Machine-learning estimates for known or invented materials (not simulated directly):

When the (101̄1) facet of rhombohedral Ba₈RhAu₄ in R3̄m, no. 166 is calculated with ML-DFT (r2SCAN), the γ_surf is 0.4 J m⁻².